crystal	symmetry	system	theory	remark	result
tetragonal SnAlMn4Sr4O14	I4/mmm	-	ML-r²SCAN+U	-	formation energy from the elements -2.60 eV/atom
MgIn4As4S	R3m	C on As's site	ML-DFT-HSE06	further charges may be stable	acceptor ionization energy (−1/0) 0.04 eV
monoclinic SnGaLaSrO6	P2_1	Vac_La^× defect, La-rich conditions	ML-DFT-r2SCAN	-	defect formation enthalpy ΔH_f 13.68 eV
rhombohedral CeNaTe2	R-3m	-	ML-DFT-r2SCAN	-	formation energy from the elements -1.60 eV/atom
orthorhombic DyCu5Si2Pt2	Amm2	interstitial dysprosium diffusion, path: the easiest	ML-r²SCAN on a learned potential's paths	-	E_mig 1.25 eV
triclinic In2VNaPS3(010) surface	P-1	-	ML-r²SCAN+rVV10	-	γ_surf 0.57 J m-2
tetragonal Ga2Rh2Bi	P4/nmm	-	ML-DFT-r2SCAN	-	formation energy from the elements -0.42 eV/atom
interface of Al0.4375Ga0.5625As with Al0.75Ga0.25N on AlN(0001)	-	-	ML-HSE06+SOC	this method failed a lab check	VBO (first layer − the second layer) 1.55 eV